Estimated by a model fitted to DFT

| Formula | System | Theory | Remark | (6−/5−) thermodynamic transition level above the valence band edge [eV] |
|---|---|---|---|---|
| β-Si3N4 | vacancy–Fe complex (v_Si–Fe_Si) | surrogate HSE06 | shallow levels aren't counted | 5.19 |